1. Ba0.5Sr0.5HfO3/La0.5Y0.5Al0.5Lu0.5O3 on SrTiO3(001): an ML model of a dielectric-dependent hybrid with spin–orbit coupling (remark: this method failed a lab check) electron barrier from the first layer into the second 1.5 eV
2. Na3HfCs2(PO4)3 (space group R-3): ML-r²SCAN+U (remark: without LO-TO splitting) top optical phonon 1161 cm-1
3. HgS (space group F-43m, #216), vanadium incorporated on the mercury sublattice, in the growth regime where the defect forms most readily: ML-r²SCAN with HSE06 band edges (remark: further charges may be stable) formation energy with Fermi level in mid gap 0.3 eV
4. interface between amorphous Nb0.7Zr0.3O2.35 and MoS2 monolayer: ML-r²SCAN with hybrid band edges (remark: a learned potential made the glass; this method failed a lab check) electron barrier 0.7 eV
5. ZnGaBO4 (space group Imm2): ML-r²SCAN+U bulk modulus 186 GPa
6. Mg6Ta2Be2Te13 (space group I-42m): ML-r²SCAN+rVV10 predicted band gap 1.2 eV
7. Mg2Y on GaN(0001): ML-r2SCAN interface energy -0.8 J/m²
8. CsSnSe3 (space group P-1, #2), arsenic incorporated on the selenium sublattice (AsSe): ML-r²SCAN+rVV10 with HSE06 band edges (remark: further charges may be stable) transition level above valence band (+1/0) 0.9 eV
9. BiFeF6 (space group R-3, #148): ML-HSE06 electronic permittivity 2.7
10. amorphous Mg0.7Hf0.3O1.3 on GaN: ML-r²SCAN with hybrid band edges (remark: a learned potential made the glass; this method failed a lab check) electron barrier 1.4 eV
11. STa2As2 (space group P-3m1, #164): ML-r2SCAN energy of formation -0.7 eV/atom
12. Hg0.0625Mg0.9375S/Hg0.5Zn0.5S on GaAs(110): ML-HSE06 with spin–orbit coupling (remark: this method failed a lab check) electron barrier from the first layer into the second -1.2 eV